| Crystal | Symmetry | Method | Cohesive energy [eV/atom] |
|---|---|---|---|
| S4Nb2Ni3C3 | C2/c | ML-DFT-r2SCAN | 5.59 |
| monoclinic Pd4Sr4Po3 | No. 15 | ML-DFT-r2SCAN | 3.72 |